These calculated values have been blurred a little, so none is exact

Crystal & System & Functional & Binding energy (positive if they attract) (between neutral defects) [eV] \\
\hline
polar orthorhombic HfO2 & Y in place of one Hf atom beside a N_O substitution & approximate HSE06 & 1.62 \\